Rough figures, taken from calculations and perturbed at random

## ZnSe (space group F-43m), +1 state of interstitial As atoms, zinc-blende
approximate HSE06 results
migration barrier (in all three dimensions): 0.69 eV

## Y3Al5O12 (space group Ia-3d), migration of interstitial Cr, garnet, charge +3, unpaired electrons: 3
approximate r2SCAN results
rate-limiting migration barrier (in all three dimensions): 1.64 eV

## InP (space group F-43m), Hf_In-V_In pair with charge -2, zinc-blende
approximate r2SCAN results
migration enthalpy (in all three dimensions): 1.6 eV

## ZrN, Ti on Zr moving with a neighbouring V_Zr, rock-salt
approximate r2SCAN results
remark: The lowest form has the vacancy as far from the guest as the definition allows, so they may repel, and be kept together only by the definition
migration energy (in all three dimensions): 3.73 eV

## GaN (space group P63mc), vacancy-mediated Sc_Ga (V_Ga partner) in charge state -3, wurtzite
approximate r2SCAN results
migration enthalpy (within the (0 0 1) plane): 2.33 eV

## zinc-blende CdTe, interstitial In atoms with charge +3
approximate HSE06 results
remark: In r2SCAN a form with the displaced host atom further from the guest, or the host further rearranged, lies up to 0.6 eV below the lowest compact form
migration enthalpy (in all three dimensions): 1.47 eV

## HfZrO4 (space group Pc), arsenic migration by the interstitial mechanism, ordered ferroelectric, charge -1
approximate r2SCAN results
migration barrier (along [0 0 1]): 0.1 eV

## WSe2 (space group P63/mmc), La migration by the interstitial mechanism, bulk 2H, charge +3
approximate r2SCAN results
remark: r2SCAN's barrier changed by -0.38 eV from the smaller supercell to the larger, so it may not be converged in the cell's size
energy barrier for diffusion (excluding formation) (within the (0 0 1) plane): 1.47 eV

## LiTaO3, mobile interstitial C in charge state -2, rhombohedral
approximate r2SCAN results
remark: The lowest form's or the saddle's largest moves, in the smaller cell and then in HSE06, add up to over 0.8 Å, so HSE06's value is less sure
energy barrier for diffusion (excluding formation) (in all three dimensions): 0.74 eV

## YF3 (space group Pnma), Ag migration by the interstitial mechanism, orthorhombic, charge 0, unpaired electrons: 1
approximate r2SCAN results
energy barrier for diffusion (excluding formation) (along [0 1 0]): 0.57 eV

## rutile SnO2, diffusing Pt interstitials in the +2 charge state
approximate r2SCAN results
energy barrier for diffusion (excluding formation) (along [0 0 1]): 1.17 eV

## SiC, S_i^0, 4H
approximate r2SCAN results
kinetic barrier to long-range diffusion (within the (0 0 1) plane): 1.08 eV